SiO<sub>2</sub>/HfO<sub>2</sub> (amorphous, oxide dipole layer with Ho/Ge = 75/25) by ML-DFT-r2SCAN (remark: a learned potential made the glass; this method failed a lab check; the HfO2 is largely crystalline) => Vth change -0.285 V
CaLuBe<sub>2</sub> in Imm2, orthorhombic by ML-DFT-r2SCAN => estimated E<sub>gap</sub> 0.00 eV